Properties predicted by machine learning for possibly hypothetical materials (not simulated directly):

According to ML-r²SCAN+rVV10, RhAsSe₄ in I4̄, no. 82 has a CBM effective mass of 0.63 m₀.
According to ML-r²SCAN+rVV10, without spin-orbit coupling, over all directions, CsLiMnS₂ in I4̄m2, no. 119 has a CBM effective mass of 1.75 m₀.
According to ML-r2SCAN, MgBe₄(Se₂O₄)(Se₂O₅)₂(SeO₃)₂ in P1, no. 1 has a CBM effective mass of 5.6 m₀.
At the ML-r2SCAN level, Na₂Zn₂GeP₂ in C2/m, no. 12 shows a CBM effective mass of 0.32 m₀.
At the ML-r²SCAN+rVV10 level, RaLaAgTe₂Se in Cmcm, no. 63 shows a CBM effective mass of 0.58 m₀.
According to ML-r2SCAN, Gd₂ScAlO₆ in P2₁/c, no. 14 has a CBM effective mass of 8.4 m₀.
According to ML-r²SCAN+rVV10, C10H16N6O6 in P21/c has a CBM effective mass of 7.1 m₀.
At the ML-r²SCAN+rVV10 level, Rb₃Br₂Cl in P4/mmm, no. 123 shows a CBM effective mass of 0.40 m₀.
According to ML-r2SCAN, KAcSiO₄ in P4/nmm, no. 129 has a CBM effective mass of 0.51 m₀.
According to ML-r2SCAN, Na3Ca(GeO3)(PO4) in P21 has a CBM effective mass of 0.51 m₀.
At the ML-r²SCAN+U level, W(NbO4)F in C2/c shows a CBM effective mass of 0.82 m₀.
At the ML-r2SCAN level, Na₂PO₃F in P2₁2₁2₁, no. 19 shows a CBM effective mass of 0.54 m₀.
According to ML-r²SCAN+rVV10, Cs₂SiTeS₂ in C2/m, no. 12 has a CBM effective mass of 1.28 m₀.
According to ML-r²SCAN+rVV10, K4Ac3CeY6S19 in Imm2 has a CBM effective mass of 10.4 m₀.
According to ML-r²SCAN+U, CaNb₂VO₆ in C2/c, no. 15 has a CBM effective mass of 6.4 m₀.
At the ML-r2SCAN level, Nb₄Co₅Sb₅ in I4̄, no. 82 shows a CBM effective mass of 1.71 m₀.
At the ML-r²SCAN+U level, Ba3Mn3NbRuO10 in I4/mmm shows a CBM effective mass of 1.20 m₀.
At the ML-r²SCAN+rVV10 level, (ClO2)SiF5 in C2/c shows a CBM effective mass of 11.7 m₀.
According to ML-r2SCAN, Na2Mg6Si4O15 in P21/c has a CBM effective mass of 0.45 m₀.
According to ML-r²SCAN+rVV10, Ga3SbTe4S2 in R3 has a CBM effective mass of 0.51 m₀.
According to ML-r²SCAN+rVV10, Sc₃BSe₆ in Pnma, no. 62 has a CBM effective mass of 1.19 m₀.
At the ML-r2SCAN level, magnesium nitride in Ia3̄, no. 206 shows a CBM effective mass of 0.247 m₀.
According to ML-r2SCAN, Sr₂(STe₃)(STe₄) in P1̄, no. 2 has a CBM effective mass of 0.37 m₀.
At the ML-r2SCAN level, Sn(PS₄)F in C2/c, no. 15 shows a CBM effective mass of 0.74 m₀.
According to ML-r2SCAN, Na₅TbZrMo₄O₁₈ in C2, no. 5 has a CBM effective mass of 5.1 m₀.
According to ML-r²SCAN+rVV10, CsRbGa₂Br₈ in R3̄, no. 148 has a CBM effective mass of 0.47 m₀.
According to ML-r²SCAN+rVV10, Ni(BrO₄)₂·6H₂O in P3̄, no. 147 has a CBM effective mass of 0.78 m₀.
According to ML-r²SCAN+rVV10, BaPbOTe in C2/m, no. 12 has a CBM effective mass of 0.42 m₀.
According to ML-r2SCAN, Bi₂CuTaO₆ in P2₁/c, no. 14 has a CBM effective mass of 0.69 m₀.
According to ML-r²SCAN+rVV10, C₈H₂₀N₂S₂Sn in Aea2, no. 41 has a CBM effective mass of 1.65 m₀.
According to ML-r2SCAN, Th₂SnO₅ in Pbcn, no. 60 has a CBM effective mass of 1.01 m₀.
According to ML-r²SCAN+rVV10, C20H18N4O12Re2 in P-1 has a CBM effective mass of 8.3 m₀.